Machine-learning estimates, not calculations

We ran ML-r2SCAN+rVV10 on the indium phosphide (111)B [F-43m]/cadmium sulfide (0001)B [P63mc] interface and found that its work of separation is 1.07 J/m².